These notes report only estimates from a machine-learned model of what the named methods would give, not calculations or measurements. Some random noise has been added.

Within ML-hybrid DFT (HSE06), the pair binding energy (energy cost of separating the pair) for neutral pair from neutral constituents for an interstitial scandium atom complexed with a bromine dopant on an oxygen site (Sc<sub>i</sub>–Br<sub>O</sub>) in α-quartz GeO<sub>2</sub> (P3<sub>1</sub>21, no. 152) comes to -0.4 eV.
For the Sb_O–Si_O complex in anatase TiO2 (I4_1/amd, tetragonal), the binding energy (positive if bound) for neutral defects expected from ML-hybrid DFT (HSE06) is about -0.61 eV.
If you need the binding energy Eb (neutral pair from neutral constituents, positive = bound) for the Sb–Au complex (Sb_N–Au_i) in zinc-blende BN, ML-hybrid DFT (HSE06) gives about 0.40 eV.
The ML-hybrid DFT (HSE06) functional places the binding energy (positive if they attract) (between neutral defects) for a N–Ta defect pair (Nᵢ–Ta_Sc) in C-type Sc₂O₃ at 4.5 eV.
At the ML-hybrid DFT (HSE06) level, the binding energy of the complex for neutral pair from neutral constituents (> 0 is attractive) for Au at an interstitial site complexed with N at an interstitial site (Au_i–N_i) in hexagonal La2O3 is about 2.1 eV.
